Surrogate-model predictions

Pnma SrSnO3(010) on P4/nmm LaSF(001) / estimated r²SCAN+rVV10 / work of interfacial separation 1.6 J/m²
Pm-3m ZrRh3(111) on P42/nmc Nb4O5(100) / estimated r²SCAN+rVV10 / work of interfacial separation 4 J/m²
strontium oxide (110) (rock salt type)–indium(101) interface / estimated r²SCAN+rVV10 (remark: this method failed a lab check: a work of adhesion's change between two substrates) / work of separation (WoS) 1.3 J/m²
orthorhombic platinum digermanide (110)/tetragonal cadmium tin phosphide (110) / estimated r²SCAN+rVV10 (remark: this method failed a lab check: work of separation) / work of interfacial separation 0.9 J/m²
Pm-3m BaSnO3(110) on Imma Zn2SnO4(001) [spinel (100)] / estimated r²SCAN+rVV10 / work of interfacial separation 1.7 J/m²
C40 tantalum digermanide (10-10)/tetragonal lanthanum oxytelluride (102) / estimated r²SCAN+rVV10 (remark: this method failed a lab check: work of separation) / work of interfacial separation 1.3 J/m²
α-CdP2(110)/orthorhombic magnesium germanium nitride (010) / estimated r²SCAN+rVV10 / work of interfacial separation 0.8 J/m²
P4/mmm BaNb4O6(100) on P4/mmm TiAlN2(110) [rock salt (100)] / estimated r²SCAN+rVV10 / work of interfacial separation 4 J/m²
Fm-3m CrN(100) on I-4 Cu2ZnSnSe4(100) / estimated r²SCAN+rVV10 / work of interfacial separation 0.6 J/m²
I41/amd YSi2(103) on P4/mmm MnPd(110) / estimated r²SCAN+rVV10 / work of interfacial separation 2.9 J/m²
Fddd TiSi2(010) on Pm-3m YZn(100) / estimated r²SCAN+rVV10 / work of interfacial separation 3.1 J/m²
rhombohedral magnesium titanate (10-14)/orthorhombic antiperovskite Sr3SiO(100) / estimated r²SCAN+rVV10 / work of interfacial separation 1 J/m²
P4/nmm LaOF(100) on Ibam SiSe2(010) / estimated r²SCAN+rVV10 / work of interfacial separation 0.3 J/m²
Bi(0001) on La2SiO5(100) (X1 oxyorthosilicate structure) / estimated r²SCAN+rVV10 (remark: this method failed a lab check: a work of adhesion's change between two substrates) / work of separation (WoS) 0.4 J/m²
orthorhombic barium hydride (001)/tetragonal Ca4As2O(101) / estimated r²SCAN+rVV10 / work of interfacial separation 0.9 J/m²
tungsten trioxide (010) (monoclinic tungsten trioxide type)–lead(111) interface / estimated r²SCAN+rVV10 (remark: this method failed a lab check: a work of adhesion's change between two substrates) / work of separation (WoS) 0.5 J/m²